Approximate values from a learned model for materials that may not exist:

Task: estimate the ML-HSE06+SOC result for In0.125Al0.375Ga0.5As0.625P0.375/AlSb0.4375P0.5625, pseudomorphic on Hg0.4375Mg0.5625Se(001) (remark: this method failed a lab check).
Answer: hole barrier from the first layer into the second -0.02 eV

Task: estimate the ML-HSE06+SOC result for In0.1875Al0.8125As0.875Sb0.125/Ga0.125In0.875As, pseudomorphic on GaAs(001) (remark: this method failed a lab check).
Answer: hole barrier from the first layer into the second -0.40 eV

Task: estimate the ML-HSE06+SOC result for Ga0.75Al0.25Sb/GaSb0.9375As0.0625, pseudomorphic on InP(001) (remark: this method failed a lab check).
Answer: hole barrier from the first layer into the second -0.06 eV

Q: What does ML-HSE06+SOC give for AlSb0.1875P0.8125/Ga0.375Al0.625As, pseudomorphic on GaAs(001) (remark: this method failed a lab check)?
A: The hole barrier from the first layer into the second is -0.10 eV.

Q: What does ML-HSE06+SOC give for In0.5625Al0.4375As0.9375P0.0625/Al0.875Ga0.125P0.0625Sb0.9375 on AlSb(110) (remark: this method failed a lab check)?
A: The hole barrier from the first layer into the second is -0.29 eV.

Task: estimate the ML-HSE06+SOC result for In0.0625Ga0.9375Sb/In0.75Al0.25Sb on GaSb(001) (remark: this method failed a lab check).
Answer: hole barrier from the first layer into the second -0.10 eV

Task: estimate the ML-HSE06+SOC result for InAs/In0.125Al0.6875Ga0.1875As0.875P0.125, pseudomorphic on GaAs(001) (remark: this method failed a lab check).
Answer: hole barrier from the first layer into the second 0.72 eV

Task: estimate the ML-HSE06+SOC result for Ga0.1875Al0.8125As/GaP, pseudomorphic on GaAs(001) (remark: this method failed a lab check).
Answer: hole barrier from the first layer into the second -0.18 eV

Q: What does ML-HSE06+SOC give for In0.4375Al0.5625As0.5P0.5/InP0.8125As0.1875, pseudomorphic on InP(001) (remark: this method failed a lab check)?
A: The hole barrier from the first layer into the second is -0.08 eV.

Q: What does ML-HSE06+SOC give for InP/GaAs0.125P0.625Sb0.25, pseudomorphic on GaAs(001) (remark: this method failed a lab check)?
A: The hole barrier from the first layer into the second is -0.37 eV.

Task: estimate the ML-HSE06+SOC result for In0.375Al0.4375Ga0.1875As/In0.375Ga0.625As0.9375P0.0625, pseudomorphic on InP(001) (remark: this method failed a lab check).
Answer: hole barrier from the first layer into the second -0.23 eV

Task: estimate the ML-HSE06+SOC result for CdTe/Cd0.5625Hg0.4375Te, pseudomorphic on CdTe(110) (remark: this method failed a lab check).
Answer: hole barrier from the first layer into the second -0.23 eV

Q: What does ML-HSE06+SOC give for Hg0.625Zn0.3125Mg0.0625Te/CdS, pseudomorphic on CdSe0.125Te0.875(001) (remark: this method failed a lab check)?
A: The hole barrier from the first layer into the second is 1.05 eV.

Q: What does ML-HSE06+SOC give for Sn0.0625Ge0.9375/Si, pseudomorphic on Si0.375Ge0.625(001) (remark: this method failed a lab check)?
A: The hole barrier from the first layer into the second is 0.87 eV.

Q: What does ML-HSE06+SOC give for GaSb/MgS, pseudomorphic on GaAs(110) (remark: this method failed a lab check)?
A: The hole barrier from the first layer into the second is 2.54 eV.

Q: What does ML-HSE06+SOC give for CdSe/CdS0.875Se0.125 on Zn0.125Cd0.875Se(001) (remark: this method failed a lab check)?
A: The hole barrier from the first layer into the second is 0.35 eV.